Values estimated by a neural network for materials that may not exist:

amorphous (HfO2)0.402(SrO)0.324(Ta2O5)0.117(TiO2)0.156 | ML-r²SCAN+rVV10 (remark: a learned potential made the glass) | formation energy -3.5 eV/atom
tetragonal Ti3Ge2 (P4/mbm), (211) facet | an ML model of the study of adsorption in HSE06+D4 (starting from r²SCAN's structures) | adsorption energy of CO by HSE06+D4 -2.9 eV
trigonal Mg3As6O11 (P-3m1), Mg vacancy (Vac(Mg)) diffusion, ion charge: 2, path: the easiest | ML-HSE06 on a learned potential's paths | migration barrier 1.4 eV
monoclinic CuRe2O8 (C2/m) | ML-r²SCAN+U+rVV10 and HSE06 | static dielectric constant 5.8
ZnAlNS (R3m), neutral Zn vacancy, Zn-rich | ML-r2SCAN | formation energy 4.2 eV
bilayer AuTiSe4 | ML-r²SCAN+rVV10 (remark: this method failed a lab check) | work of separation 0.36 J/m²
monoclinic GdBi3O6 (C2/c), temperature: 300 | ML-r2SCAN | mean lattice thermal conductivity with one isotope of each element at 300 K by the Boltzmann equation in r2SCAN 1.7 W/(m K)
amorphous Si63Ta24Sc13 oxide | ML-r2SCAN (remark: a learned potential made the glass) | formation energy -3.0 eV/atom
two-layer CoHf2N2S2 | ML-r²SCAN+rVV10 (remark: this method failed a lab check) | work of separation 0.36 J/m²
monoclinic Sm4Mn4Nb2Pt7Rh (Cm) | ML-r2SCAN | plasma frequency 2.0 eV
amorphous Al4Ge13Se44S39 (at.%) | ML-r²SCAN+rVV10 (remark: a learned potential made the glass) | formation energy -0.1 eV/atom
amorphous Ta2O5–SiO2 (68.1 mol% Ta2O5, 31.9 mol% SiO2) | ML-r²SCAN+rVV10 (remark: a learned potential made the glass) | density 6.5 g/cm³